Within ML-r2SCAN, ZrVCrCo2SnO12 (Immm) is found to have a vib. free energy (200 K) of 66.2 meV atom⁻¹.
Ca3AlN3 (P63/m) was studied in ML-r2SCAN, where its vib. free energy (200 K) equals 53.7 meV atom⁻¹.
La3Zn15CuTe12S8 (Imm2) was studied in ML-r2SCAN, where its vib. free energy (200 K) equals -2.4 meV atom⁻¹.
GaWMoO6 (Pc) was studied in ML-r2SCAN+U, where its vib. free energy (200 K) equals 63.1 meV atom⁻¹.
Within ML-r2SCAN, Zn2CuSeO6 (P-1) is found to have a vib. free energy (200 K) of 58.3 meV atom⁻¹.
C19H11Br2NO (P-1) was studied in ML-r2SCAN+rVV10, where its vib. free energy (200 K) equals 185.7 meV atom⁻¹.
Within ML-r2SCAN+rVV10, C10H14B2F4MnN2O4 (P-1) is found to have a vib. free energy (200 K) of 188.5 meV atom⁻¹.
BeGeAsP (I212121) was studied in ML-r2SCAN, where its vib. free energy (200 K) equals 43.0 meV atom⁻¹.
Rb3TaS4 (P-3m1) was studied in ML-r2SCAN+rVV10, where its vib. free energy (200 K) equals -7.1 meV atom⁻¹.
CaNP2 (P-1) was studied in ML-r2SCAN, where its vib. free energy (200 K) equals 48.6 meV atom⁻¹.
Within ML-r2SCAN+U, PrCrO4 (I-42m) is found to have a vib. free energy (200 K) of 55.5 meV atom⁻¹.
Within ML-r2SCAN+U, CuGaOS (P4/nmm) is found to have a vib. free energy (200 K) of 27.7 meV atom⁻¹.
CuB10N4H4Te4Cl2 (P-1) was studied in ML-r2SCAN+rVV10, where its vib. free energy (200 K) equals 121.7 meV atom⁻¹.
Within ML-r2SCAN+rVV10, C6H12Cd2O12S2 (P-1) is found to have a vib. free energy (200 K) of 168.8 meV atom⁻¹.
Within ML-r2SCAN+U, Ba3SnW2O9 (Cmmm) is found to have a vib. free energy (200 K) of 37.1 meV atom⁻¹.
Within ML-r2SCAN, La2AlRhO6 (P21/c) is found to have a vib. free energy (200 K) of 52.5 meV atom⁻¹.